- Zn2VNi9 (space group No. 123): ML-r2SCAN plasma frequency ωp 3.0 eV
- La8GeP5 (space group I-4): ML-r2SCAN plasma frequency ωp 1.9 eV
- Y2Zr4AlGe5 (space group No. 47): ML-r2SCAN plasma frequency ωp 2.9 eV
- SrCu4Ga2 (space group No. 140): ML-r2SCAN plasma frequency ωp 5.2 eV
- CaCu3 (space group No. 166): ML-r2SCAN plasma frequency ωp 5.0 eV
- CuBe2Al4 (space group No. 63): ML-r2SCAN plasma frequency ωp 6.0 eV
- La2CoZnC (space group No. 123): ML-r2SCAN plasma frequency ωp 3.2 eV
- La3Pd8Ga3 (space group No. 12): ML-r2SCAN plasma frequency ωp 3.1 eV
- Ba2AgAuFe (space group P21/m): ML-r2SCAN plasma frequency ωp 1.8 eV
- Y2Pt4PdGe3 (space group No. 115): ML-r2SCAN plasma frequency ωp 4.0 eV
- La5Mn2As (space group No. 140): ML-r2SCAN plasma frequency ωp 1.8 eV
- ScCuIn5 (space group No. 123): ML-r2SCAN plasma frequency ωp 5.6 eV
- Tb2Co3In9 (space group No. 63): ML-r2SCAN plasma frequency ωp 2.5 eV
- V3Ge (space group No. 223): ML-r2SCAN plasma frequency ωp 3.2 eV
- CaMg2AsSi (space group No. 107): ML-r2SCAN plasma frequency ωp 3.7 eV
- Y2Ir5P2 (space group No. 166): ML-r2SCAN plasma frequency ωp 2.9 eV
- HfFeRh2 (space group No. 139): ML-r2SCAN plasma frequency ωp 4.7 eV
- YNi2B2C (yttrium nickel borocarbide) (space group No. 139): ML-r2SCAN plasma frequency ωp 4.8 eV
- TiCPd6 (space group No. 123): ML-r2SCAN plasma frequency ωp 2.5 eV
- ScNiZn (space group No. 63): ML-r2SCAN plasma frequency ωp 4.7 eV
- Ca3In2Ti4 (space group No. 12): ML-r2SCAN plasma frequency ωp 1.4 eV
- Y4Au3Ge (space group No. 108): ML-r2SCAN plasma frequency ωp 2.9 eV
- Ca4Al18Cu6Ir (space group No. 141): ML-r2SCAN plasma frequency ωp 3.4 eV
- Nb3B2S (space group No. 194): ML-r2SCAN+rVV10 plasma frequency ωp 4.2 eV
- MnSi9Al2 (space group No. 123): ML-r2SCAN plasma frequency ωp 3.6 eV
- Nb4AgC2 (space group No. 63): ML-r2SCAN plasma frequency ωp 3.0 eV
- Hf5Ni6Al (space group No. 71): ML-r2SCAN plasma frequency ωp 3.2 eV
- Mg8Pd2In (space group C2/m): ML-r2SCAN plasma frequency ωp 5.5 eV
- RhRu2O6 (space group No. 58): ML-r2SCAN plasma frequency ωp 1.7 eV
- TiMo2 (space group No. 69): ML-r2SCAN plasma frequency ωp 6.2 eV
- V12Pt3Al (space group Pmmm): ML-r2SCAN plasma frequency ωp 2.1 eV
- Y28Co2Ag11Ru15 (space group P21/m): ML-r2SCAN plasma frequency ωp 2.1 eV